A fitted model's guesses for materials that may not exist (not calculations):

Calculations on spiroffite (Mn$_2$Te$_3$O$_8$) with ML-r2SCAN+U yield an elastic constant (C33) of 94 GPa.